Estimates, from a fitted model

For each compound: ML-estimated electron affinity [electron-volts]; ML-estimated room-temperature thermal conductivity [W/(cm K)]
Mg$_2$CaHfN$_3$Br is 2.4 0.0443
Sr<sub>3</sub>Y<sub>2</sub>O<sub>6</sub> (strontium yttrium oxide) is 0.70 0.0219